1. Y4MgPTe2 in P2/m, monoclinic: ML-r²SCAN+rVV10 ΔHf -1.27 eV/atom
2. Rb2O in P42/mnm, tetragonal, calcium at the oxygen position (Ca_O): ML-DD-RSH-CAM (remark: further charges may be stable) (1+/0) level relative to the valence band maximum 2.96 eV